Estimated by a model fitted to DFT

hexagonal CdS(11-20)/SiO2(001) [P41212] junction | estimated r2SCAN+rVV10 | ideal work of separation 1.5 J/m2